Estimates, from a fitted model

ML-estimated E_g [eV]:
La₁.₉₈Ga₀.₃₃SbCu₀.₀₂S₅ 1.85
Co₀.₇Ni₀.₃SbS 0.35
B₁₄Ca₆Fe₄O₃₃ 2.86
SrNaLaSe₃ 3.02
Mn₃SeS₂ 2.83
S₄SrP₂ [R3̄m] 2.84
TaTe₀.₉₂O₀.₀₈Sr 0.96
La3FeO6 3.12
Si₀.₄P₀.₆ 1.51
Ba₃Ti₂Ni₂S₂O₅ 1.18
K0.49Li0.51VO3 2.91
RbZrAgS₃ 1.82
BiMnVSe₅ 0.65
Fe₃TeO₅ 2.19
Zn₀.₉₂In₀.₀₈S [F4̄3m] 3.36
Bi₆MoO₁₂ 2.69
Cs1.2Li0.8O 2.90
KMnTe₂Ag 1.51
Hg3N2 0.90
Ba₄MoN₄Cl₂ 2.49
Li₀.₂₅TaTl₀.₇₅S₃ 1.16
YAgSeF 2.24
Mg₁.₆Mn₀.₄GeSe₄ 1.87
Rb₂H₂SeBr₄O₂ [Cmc2₁] 3.19
Na₂CdSnTe₄ 1.11
Ca₁.₅₅Zn₀.₄₅Gd₂O₅ 5.13
CdIn₃.₉₇Ga₀.₀₃As₄Se [R3m] 0.50
Zn0.79Cd0.21Se 2.35
CsSe3 1.62
CsBiS1.7O0.3 1.58
Ba₂YInO₅ 3.77
Li₂Cd(GeSe₃)₂ 2.31